| Formula | Symmetry | Case | Theory | Remark | Result |
|---|---|---|---|---|---|
| BaGe4O9 | P321 | Pt on Ge's site | an ML model of the study of a defect (r2SCAN, against HSE06's band edges) | further charges may be stable | ΔE_f of the defect at midgap under optimal growth conditions for its formation 0.88 eV |
| hexagonal AgLa3SiS7 | P63 | substitutional terbium on the lanthanum site, Δμ at the growth limit of lowest defect ΔH_f | ML-r2SCAN with HSE06 band edges | further charges may be stable | midgap formation energy 0.11 eV |